Rough figures, taken from calculations and perturbed at random.

For the tetragonal Na<sub>3</sub>PaF<sub>8</sub>(001)/orthorhombic MoO<sub>3</sub>(100) heterojunction, the conduction offset (film less substrate) expected from approximate r²SCAN+rVV10 with HSE06 band edges is 5.1 eV.
The short answer is that the approximate hybrid DFT (HSE06) transition level below conduction band (0/-1) for Zn substituting for Cu (Zn<sub>Cu</sub>) in cuprite (dicopper oxide) is about 0.2 eV.
Next is N substituting for O complexed with Zr substituting for La (N<sub>O</sub>–Zr<sub>La</sub>) in hexagonal lanthanum(III) oxide, where approximate DFT (r2SCAN) puts the lowest energy found relative to the nearest pair (charge 0, 4.64 Å apart) at 0.48 eV.
The migration barrier (along [1 0 1]) obtained with approximate hybrid DFT (HSE06) for Ga interstitial migration in monoclinic zirconium oxide (q = +1) is about 2.7 eV.
In this work, the binding energy (positive if they attract) (between neutral defects) for O substituting for C complexed with a C vacancy (O<sub>C</sub>–V<sub>C</sub>) in 4H-carborundum (No. 186) at the approximate hybrid DFT (HSE06) level is 3.1 eV.
Within approximate r²SCAN+rVV10 with HSE06 band edges, the valence offset (film less substrate) for the tetragonal Li<sub>2</sub>CN<sub>2</sub>(100)/trigonal SrGeTeO<sub>6</sub>(11-22) heterojunction comes to 2.44 eV.
The approximate r²SCAN+rVV10 with HSE06 band edges value of the hole barrier from the lower sheet into the upper for the 2D heterostructure WTeS/WTeSe (remark: this method failed a lab check: barrier for holes) is 0.73 eV.
With the approximate DFT (r2SCAN) functional, the segregation energy (from the interior of Si) for boron substituted for germanium or silicon at the interface of Si<sub>0.75</sub>Ge<sub>0.25</sub> grown on Si(110) (0.6×10¹⁴ per cm²) (remark: the alloy is an ordered stand-in) works out to about -0.15 eV.
